Neither calculated nor measured, every value below is a machine-learned model's estimate of what the named method would find. Some random noise has been added.

Our estimated HSE06 estimate of the binding energy for a single P atom replacing F in the first coordination shell of an interstitial Ti atom in CaF2 (Fm-3m) (remark: all defects neutral) is 5.94 eV.
We consider a single C interstitial trapped at a vacancy on the Mo sublattice in bulk 2H-MoS2 (remark: all defects neutral), for which the estimated HSE06 binding energy is 2.3 eV.
With exchange and correlation described by estimated r2SCAN, the relaxed separation work for an overlayer of Au(001) on rutile-type SnO2(100) with Al at a coverage of 0.27 ML at the buried interface (remark: not checked against measurements) is 0.4 J/m².
For Tl(0001) on baddeleyite-type ZrO2(-111) with C at 1.42 monolayer coverage trapped beneath the film (remark: this method failed a lab check: a work of adhesion's change between two substrates), the estimated r2SCAN+rVV10 work of separation is 0.20 J/m2.
In the case of the Na-on-Si substitution and vanadium occupying one Ge site on neighbouring sites in SiGe, ordered as zinc blende (the real alloy is random), the pair binding energy (neutral charge states, negative if unbound) from estimated HSE06 is 2.5 eV.
Within the estimated HSE06 approximation, the defect binding energy (pair and separate parts all uncharged, positive means bound) for the La_W substitutional defect immediately neighbouring the V_W defect in bulk 2H-WSe2 takes the value about 0.81 eV.
If estimated HSE06 is used for the 1NN complex of the Sb-on-Si substitution with Cr at an interstitial site in ZrSiO4 (I41/amd), the resulting complex binding energy (sum of the two neutral formation energies minus that of the neutral pair) is about 0.9 eV.
In the case of cubic perovskite-type SrMoO3(110) coated with W(110), with an amount of Si equivalent to 2/3 ML at the boundary (remark: not checked against measurements), the relaxed work of adhesion from estimated r2SCAN is 1.66 J/m².
Our estimated r2SCAN estimate of the segregation energy for an interstitial Au atom at the boundary between Si(110) and a film of La2Ni3 (remark: an idealized interface) is -3.5 eV.
The estimated HSE06 binding energy (neutral pair relative to its separate neutral parts, positive if bound) for a single Re atom replacing Si and a single Zr interstitial on neighbouring sites in SiGe is 2.01 eV.
